Estimated by a model fitted to DFT

ML-DFT-HSE06 gives Al on Mg's site next to interstitial C in MgO (space group Fm-3m) a binding energy Eb for (Al_{Mg}-Cᵢ)⁰ from Al_{Mg}¹⁺ + Cᵢ¹⁻ (positive = bound) of 1 eV.
estimated DFT-HSE06 predicts that the (Si_{Zr} + W_{Zr}) complex in monoclinic zirconium oxide (remark: shallow levels aren't counted) has a (0/1−) CTL above the VBM of 4.74 eV.
estimated DFT-HSE06 gives the (Mg_{Hf} + Na_{Hf}) complex in monoclinic hafnium dioxide (space group P2₁/c) (remark: shallow levels aren't counted) a (3−/5−) CTL above the VBM of 2.46 eV.
ML-estimated DFT-HSE06 gives the (Ti_{Ga} + Ti_{Ga}) complex in β-gallia a binding energy Eb for (Ti_{Ga}-Ti_{Ga})⁰ from Ti_{Ga}⁰ + Ti_{Ga}⁰ (positive = bound) of 0 eV.
ML-DFT-HSE06 predicts that the (C_{Be} + S_{O}) complex in wurtzite beryllia (remark: shallow levels aren't counted) has a (4−/5−) CTL above the VBM of 9.56 eV.
surrogate DFT-HSE06 predicts that the (C_{N} + Cl_{N}) complex in aluminum nitride has a binding energy Eb for (C_{N}-Cl_{N})¹⁻ from C_{N}¹⁻ + Cl_{N}⁰ (positive = bound) of 0.32 eV.
estimated DFT-r2SCAN gives Al migration by the interstitial mechanism in CaF2 (space group Fm-3m) (fluorite-type, charge -1) a migration barrier of 0.94 eV.
surrogate DFT-HSE06 predicts that the (La_{Hf} + Liᵢ) complex in HZO (space group Pc) (ordered alloy) has a binding energy Eb for Fermi level at the host's own trapped hole's level (positive = bound) of -0.02 eV.